IrLu₂O₈Ru (P2₁/c, monoclinic) / ML-DFT-HSE06 / high-frequency dielectric constant 7.8
amorphous Te₅₅Se₂₈Sb₁₇ / an ML model of a learned potential / specific mass 5.6 g cm⁻³
SbPGe₃ bilayer / ML-r2SCAN+rVV10 (remark: this method failed a lab check) / W_sep 0.35 J m⁻²
single-layer WSSe (S side down)/Zn(0001) / ML-r2SCAN+rVV10 / work per unit area to rigidly separate the interface 0.4 J m⁻²